Surrogate-model predictions

Within surrogate DFT-HSE06, a defect pair of a Cd substitutional on Zr and a Cr interstitial defect in ordered Hf0.5Zr0.5O2 (space group Pc) (compositionally ordered alloy) is found to have a binding energy for (Cd_{Zr}-Cr_{i})′′ from Cd_{Zr}′′ + Cr_{i}× (> 0 is attractive) of 0.5 eV.

Within ML-DFT-HSE06, C on O's site next to interstitial Fe in monoclinic HfO2 (space group P21/c) is found to have a binding energy for (C_{O}-Fe_{i})•••• from C_{O}••• + Fe_{i}• (> 0 is attractive) of 0.34 eV.